| crystal | space group | case | method | remark | IP [eV] |
|---|---|---|---|---|---|
| monoclinic Rb3Hg2SbO6 | C2/m, No. 12 | (10-1) face | ML-r2SCAN | - | 4.13 |
| orthorhombic K3RhSn4 intermetallic | Pmmn, No. 59 | (110) face | ML-r2SCAN+rVV10 | - | 2.35 |
| monoclinic RbAc3SbAsTe2 | P2/m, No. 10 | (001) face | ML-r2SCAN+rVV10 | - | 1.86 |
| Ag3PSe4 | P-43n | (100) surface | ML-r2SCAN+rVV10 | - | 5.25 |
| ZnRhON | Pca21 | (010) surface | ML-r2SCAN | - | 4.91 |
| VSnAsO7 | Cm | (001) surface | ML-r2SCAN+rVV10 | - | 8.60 |
| SrCu3O4 | Cmmm | (001) surface | ML-r2SCAN+U+rVV10 | - | 2.37 |
| triclinic BaAsP2 | P-1, No. 2 | (010) face | ML-r2SCAN | - | 3.23 |
| trigonal WTe7O24 | P-3, No. 147 | (11-20) face | ML-r2SCAN | - | 7.83 |
| monoclinic zinc beryllium oxide (ZnBe7O8) | C2, No. 5 | (20-1) face | ML-r2SCAN+rVV10 | - | 6.79 |
| tetragonal lanthanum beryllium aluminum oxide (La2BeAl2O7) | P-421m, No. 113 | (001) face | ML-r2SCAN | - | 4.32 |
| monoclinic lanthanum nickel osmium oxide (La2NiOsO6) | C2/m, No. 12 | (001) face | ML-r2SCAN | - | 3.36 |
| rhombohedral sodium scandium bismuth selenide (Na2ScBiSe4) | R-3m, No. 166 | (01-15) face | ML-r2SCAN+rVV10 | - | 5.00 |
| cubic barium copper tungsten oxide (Ba2CuWO6) | Fm-3m, No. 225 | (100) face | ML-r2SCAN | - | 3.58 |
| triclinic Cu2BeGe3S8 | P1, No. 1 | (101) face | ML-r2SCAN | - | 5.67 |
| Mg4AsCl5 | Cmmm | (010) surface | ML-r2SCAN | - | 5.08 |
| monoclinic K2ZnGeO4 | P21/c, No. 14 | (100) face | ML-r2SCAN | - | 4.61 |
| orthorhombic tungsten molybdenum oxide (WMoO4) | Cmmm, No. 65 | (201) face | ML-r2SCAN | - | 4.72 |
| CsNbS5 | P21/c | (001) surface | ML-r2SCAN | - | 4.50 |
| Li25Zr12CN23 | Cm | (010) surface | ML-r2SCAN | - | 3.44 |
| orthorhombic Dy2OSe2 | Immm, No. 71 | (011) face | ML-r2SCAN+rVV10 | 4f levels left out | 5.90 |
| hexagonal Si3As2O9 | P-62c, No. 190 | (10-10) face | ML-r2SCAN | - | 7.08 |
| CaMgAs4O12 | P-31m | (10-11) surface | ML-r2SCAN+rVV10 | - | 7.60 |
| triclinic YSi2BiS7 | P-1, No. 2 | (100) face | ML-r2SCAN | - | 6.55 |